# Surrogate-model predictions for possibly hypothetical materials (not simulated directly)

We ran ML-r2SCAN+U on Y$_{2}$MgFeO$_{6}$ (010) (P2$_{1}$/c) and found that its occupied surface-state energy referenced to the valence band top is 0.306 eV. When ScFW$_{2}$O$_{8}$ (10$\bar{1}$2) (P$\bar{3}$m1) is calculated with ML-r2SCAN+U, the occupied surface-state energy referenced to the valence band top is 0.457 eV. When the (010) surface of NiGa2O4 (Ama2) is calculated with ML-r2SCAN meta-GGA, the occupied surface-state energy referenced to the valence band top is 0.275 eV. When the (0 1 0) surface plane of GaScBa₂Se₅ (Cmc2₁, No. 36) is calculated with ML-r2SCAN+rVV10, the occupied surface-state energy referenced to the valence band top is 0.70 eV. When Ca$_{4}$Nb$_{2}$O$_{9}$ (100) (P2$_{1}$/c) is calculated with ML-r2SCAN meta-GGA, the occupied surface-state energy referenced to the valence band top is 0.353 eV. When the (01-12) surface of Be5NbSi2O8F7 (R3) is calculated with ML-r2SCAN meta-GGA, the occupied surface-state energy referenced to the valence band top is 0.85 eV. We ran ML-r2SCAN meta-GGA on Y$_{2}$Mg$_{2}$O$_{5}$ (100) (Pnnm) and found that its occupied surface-state energy referenced to the valence band top is 0.245 eV. When the (10-12) surface of MoSiSe2S2 (P3m1) is calculated with ML-r2SCAN meta-GGA, the occupied surface-state energy referenced to the valence band top is 0.234 eV. We ran ML-r2SCAN+rVV10 on the (010) surface of RhAlS3 (P-1) and found that its occupied surface-state energy referenced to the valence band top is 0.261 eV. We ran ML-r2SCAN meta-GGA on AlZn$_{2}$GaFe$_{2}$O$_{8}$ (001) (P$\bar{1}$) and found that its occupied surface-state energy referenced to the valence band top is 0.401 eV. We ran ML-r2SCAN+rVV10 on the (101) surface of K5GeP3 (Pnma) and found that its occupied surface-state energy referenced to the valence band top is 0.252 eV. We ran ML-r2SCAN meta-GGA on magnesium fluorotitanate (100) (Fm$\bar{3}$m) and found that its occupied surface-state energy referenced to the valence band top is 0.347 eV. We ran ML-r2SCAN meta-GGA on the (001) surface of SrB4O7 (Pnma) and found that its occupied surface-state energy referenced to the valence band top is 0.67 eV. We ran ML-r2SCAN meta-GGA on the (100) surface of Nd2Tb4O8(O2) (P21/c) and found that its occupied surface-state energy referenced to the valence band top is 0.281 eV. We ran ML-r2SCAN+rVV10 on Ag$_{2}$MgZrSe$_{4}$ (001) (I$\bar{4}$) and found that its occupied surface-state energy referenced to the valence band top is 0.410 eV. We ran ML-r2SCAN meta-GGA on γ-tantalum oxide nitride (110) and found that its occupied surface-state energy referenced to the valence band top is 0.234 eV.